{"compound": "KRbFeSi4O10", "space_group": "P-1", "method": "ML-r²SCAN+U shifted to the HSE06 gap", "birefringence at long wavelengths": 0.0155}